Estimated by a model fitted to DFT

When a pair made of an interstitial Li atom and an interstitial F atom in monoclinic hafnium(IV) oxide (space group P2₁/c) is calculated with surrogate hybrid DFT (HSE06) (remark: shallow levels aren't counted), the transition level ε(0/−2) measured down from the CBM is 0.01 eV. When a pair made of an interstitial vanadium atom and a Nb dopant on a B site in h-boron nitride is calculated with ML-predicted hybrid DFT (HSE06) (remark: shallow levels aren't counted), the transition level ε(+2/+1) measured down from the CBM is 3.8 eV. When O on Hf's site next to Re on Hf's site in HfSiO4 (space group I41/amd) is calculated with ML-estimated hybrid DFT (HSE06) (remark: shallow levels aren't counted), the transition level ε(0/−1) measured down from the CBM is 3.88 eV. When a pair made of an interstitial H atom and a S dopant on an O site in α-aluminum(III) oxide is calculated with ML-predicted hybrid DFT (HSE06) (remark: shallow levels aren't counted), the transition level ε(+1/−1) measured down from the CBM is 2.36 eV. When Be on Al's site next to C on Al's site in wurtzite AlN (space group P63mc) is calculated with ML-hybrid DFT (HSE06) (remark: shallow levels aren't counted), the transition level ε(−3/−4) measured down from the CBM is 0.03 eV. We ran estimated hybrid DFT (HSE06) on a pair made of a Re dopant on a Ga site and a P dopant on an In site in indium gallium zinc oxide (InGaZnO₄) (space group P2/m) (modeled as an ordered alloy) (remark: shallow levels aren't counted) and found that its transition level ε(+6/+5) measured down from the CBM is 1.93 eV. We ran surrogate hybrid DFT (HSE06) on a pair made of a vacancy on the In sublattice and an Y dopant on an In site in c-diindium trioxide (remark: shallow levels aren't counted) and found that its transition level ε(+2/+1) measured down from the CBM is 2.03 eV.